Task: estimate the ML-r2SCAN result for Al2BaSiS6 in P1.
Answer: zero-point vibrational energy (ZPVE) 49 meV atom⁻¹

Task: estimate the ML-r2SCAN result for AlSr6N5 in P-1.
Answer: zero-point vibrational energy (ZPVE) 47 meV atom⁻¹

Task: estimate the ML-r2SCAN result for Te6O in P-31c.
Answer: zero-point vibrational energy (ZPVE) 22 meV atom⁻¹

Task: estimate the ML-r2SCAN result for Ni9Ti2Zr in R-3m.
Answer: zero-point vibrational energy (ZPVE) 38 meV atom⁻¹

Task: estimate the ML-r²SCAN+rVV10 result for Rb3ScSe3 in P213.
Answer: zero-point vibrational energy (ZPVE) 20 meV atom⁻¹

Task: estimate the ML-r²SCAN+U result for lanthanum scandate in Pnma.
Answer: zero-point vibrational energy (ZPVE) 58 meV atom⁻¹

Q: What does ML-r²SCAN+rVV10 give for Cu2Ga2Te3S in C2?
A: The zero-point vibrational energy (ZPVE) is 28 meV atom⁻¹.

Q: What does ML-r²SCAN+rVV10 give for Ga8Al11Sb19 in Pmm2?
A: The zero-point vibrational energy (ZPVE) is 33 meV atom⁻¹.

Task: estimate the ML-r2SCAN result for Dy3WO9La in P6_3.
Answer: zero-point vibrational energy (ZPVE) 61 meV atom⁻¹

Q: What does ML-r2SCAN give for CuLa2BaS5 in I4/mcm?
A: The zero-point vibrational energy (ZPVE) is 30 meV atom⁻¹.

Task: estimate the ML-r²SCAN+rVV10 result for CuRbBr3 in P21/m.
Answer: zero-point vibrational energy (ZPVE) 19 meV atom⁻¹

Task: estimate the ML-r²SCAN+rVV10 result for AsTe3 in P-3.
Answer: zero-point vibrational energy (ZPVE) 18 meV atom⁻¹

Task: estimate the ML-r2SCAN result for HgLi2GeSe4 in I-42m.
Answer: zero-point vibrational energy (ZPVE) 33 meV atom⁻¹

Q: What does ML-r2SCAN give for LaYb16Cd7Pd14Pt2 in P4/mbm?
A: The zero-point vibrational energy (ZPVE) is 17 meV atom⁻¹.

Q: What does ML-r2SCAN give for Ta2La2O5Se2 in I4/mmm?
A: The zero-point vibrational energy (ZPVE) is 48 meV atom⁻¹.

Q: What does ML-r2SCAN give for RhAlNiO4 in Imma?
A: The zero-point vibrational energy (ZPVE) is 77 meV atom⁻¹.

Task: estimate the ML-r²SCAN+rVV10 result for HgNiTa3Pr4Se11 in Pm.
Answer: zero-point vibrational energy (ZPVE) 26 meV atom⁻¹

Q: What does ML-r2SCAN give for In2Si3Rh in P-3m1?
A: The zero-point vibrational energy (ZPVE) is 38 meV atom⁻¹.

Task: estimate the ML-r²SCAN+rVV10 result for GaAgTeSe in I2_12_12_1.
Answer: zero-point vibrational energy (ZPVE) 23 meV atom⁻¹

Task: estimate the ML-r2SCAN result for MgPrSbO in P2_1.
Answer: zero-point vibrational energy (ZPVE) 39 meV atom⁻¹

Q: What does ML-r²SCAN+rVV10 give for ScH3Si3O6 in R-3c?
A: The zero-point vibrational energy (ZPVE) is 126 meV atom⁻¹.

Task: estimate the ML-r²SCAN+U result for CrInO4 in I4_122.
Answer: zero-point vibrational energy (ZPVE) 70 meV atom⁻¹

Task: estimate the ML-r2SCAN result for Ta6ZrBC5 in I4/mmm.
Answer: zero-point vibrational energy (ZPVE) 67 meV atom⁻¹

Q: What does ML-r2SCAN give for Y2SrGe2O8 in C2/c?
A: The zero-point vibrational energy (ZPVE) is 66 meV atom⁻¹.